Machine-learning estimates, not calculations

At the ML-estimated r2SCAN+rVV10 level, Pm-3m ZrRh3(111) on Fm-3m HgF2(100) (remark: this method failed a lab check: work of separation) shows a work of interfacial separation of 3.13 J m⁻².
According to ML-estimated r2SCAN+rVV10, P213 RhSi(111) on P6/mmm YB2(10-10) has a work of interfacial separation of 4.79 J m⁻².
According to ML-estimated r2SCAN+rVV10, the Pnnm Zr₂Se(100)/Pm3̄m TmTl(110) interface has a work of interfacial separation of 1.8 J m⁻².
At the ML-estimated r2SCAN+rVV10 level, the Pnma TiSi(210)/P6/mmm YGa₂(112̄0) interface shows a work of interfacial separation of 2.2 J m⁻².
According to ML-estimated r2SCAN+rVV10, the R3̄m Ti₈C₅(011̄5)/Pnnm OsP₂(010) interface (remark: this method failed a lab check: work of separation) has a work of interfacial separation of 3.27 J m⁻².
At the ML-estimated r2SCAN+rVV10 level, the Fm3̄m Ca(100)/Pnma CaZrO₃(001) interface (remark: this method failed a lab check: work of separation) shows a work of interfacial separation of 1.04 J m⁻².
At the ML-estimated r2SCAN+rVV10 level, the Fd3̄m HfW₂(111)/Fm3̄m ScAs(100) interface shows a work of interfacial separation of 2.99 J m⁻².
At the ML-estimated r2SCAN+rVV10 level, the Fm3̄m YH₂(111)/F4̄3m InAs(100) interface (remark: this method failed a lab check: work of separation) shows a work of interfacial separation of 1.44 J m⁻².
At the ML-estimated r2SCAN+rVV10 level, the Fm3̄m Co₂MnAl(100)/I4̄ ZnIn₂Se₄(100) interface (remark: this method failed a lab check: work of separation) shows a work of interfacial separation of 1.89 J m⁻².
At the ML-estimated r2SCAN+rVV10 level, Pn-3m SiC2N4(100) on I4/mmm Ca4Sb2O(001) shows a work of interfacial separation of 0.66 J m⁻².
According to ML-estimated r2SCAN+rVV10, the P3̄m1 Sm₂O₂S(0001)/Fm3̄m TbN(100) interface has a work of interfacial separation of 1.03 J m⁻².
At the ML-estimated r2SCAN+rVV10 level, the I4₁md TaP(001)/R3̄m MgAl₂Se₄(0001) interface (remark: this method failed a lab check: work of separation) shows a work of interfacial separation of 1.63 J m⁻².
According to ML-estimated r2SCAN+rVV10, the I4/mmm Tb₂O₂Te(103)/Pm3̄m RbAu(110) interface has a work of interfacial separation of 0.63 J m⁻².
According to ML-estimated r2SCAN+rVV10, the P3̄m1 PtTe₂(0001)/P2₁/m Pt₆Si₅(001) interface has a work of interfacial separation of 1.38 J m⁻².
At the ML-estimated r2SCAN+rVV10 level, the P4₂/ncm AuI(001)/Pa3̄ FeS₂(100) interface shows a work of interfacial separation of 0.3 J m⁻².
According to ML-estimated r2SCAN+rVV10, the Im3̄m Cs(100)/Fd3̄m ZnGa₂O₄(100) interface (remark: this method failed a lab check: work of separation) has a work of interfacial separation of 1.58 J m⁻².
At the ML-estimated r2SCAN+rVV10 level, Pmmn Cu3Sn(100) on Pnma SrCaSi(001) (remark: this method failed a lab check: work of separation) shows a work of interfacial separation of 1.55 J m⁻².
At the ML-estimated r2SCAN+rVV10 level, P4/nmm TaMoN(001) on P6/mmm AlB2(10-11) shows a work of interfacial separation of 1.55 J m⁻².
According to ML-estimated r2SCAN+rVV10, the Pm3̄n Mo₃Ga(110)/Pm3̄m CsPbBr₃(110) interface (remark: this method failed a lab check: work of separation) has a work of interfacial separation of 1.43 J m⁻².
At the ML-estimated r2SCAN+rVV10 level, I4/mmm Rb2CaH4(001) on Pnnm RuAs2(101) shows a work of interfacial separation of 0.58 J m⁻².
According to ML-estimated r2SCAN+rVV10, the Fd3̄m YRh₂(111)/C2/m Nb₆C₅(111̄) interface has a work of interfacial separation of 3.37 J m⁻².
According to ML-estimated r2SCAN+rVV10, Pmmn Cu3Ge(001) on P63/mmc Zr(10-11) has a work of interfacial separation of 3.28 J m⁻².
According to ML-estimated r2SCAN+rVV10, Hf(0001) on YTaO4(−111) (M′-fergusonite structure) (remark: this method failed a lab check: a work of adhesion's change between two substrates) has a work of separation (WoS) of 2.07 J m⁻².
According to ML-estimated r2SCAN+rVV10, Pm-3m VIr3(111) on P63/mmc Ti2GaC(0001) has a work of interfacial separation of 5.75 J m⁻².